Estimated by a model fitted to DFT

ML-predicted HSE06 predicts that the first-neighbour pair formed by the Hf_i defect and a single Fe atom replacing Hf in monoclinic HfO2 has an energy gain upon Fe_Hf(-2) + Hf_i(0) → Fe_Hf–Hf_i(-2) of 1.5 eV.

ML-predicted HSE06 predicts that the V_C defect and the Cl_Si substitutional defect side by side in 4H-SiC (remark: shallow levels aren't counted) has a E_C − ε(0/-1) of 0.68 eV.